Machine-learning estimates, not calculations

θ-Al2O3, Si substituting for Al paired with Fe occupying one Al site at nearest-neighbour distance
functional: surrogate HSE06
remark: shallow levels aren't counted
charge transition level (+2/+1) below the conduction band minimum: 6.26 eV

baddeleyite (ZrO2), substitutional Mg on the Zr site immediately neighbouring interstitial Mn
functional: ML-HSE06
remark: shallow levels aren't counted
energy of the 0/-1 transition below the conduction band bottom: 1.94 eV

cuprite Cu2O, nearest-neighbour pair of substitutional Ca on the Cu site and Hf occupying one Cu site
functional: ML-HSE06
remark: shallow levels aren't counted
distance of the +1/0 level below the conduction band: 0.67 eV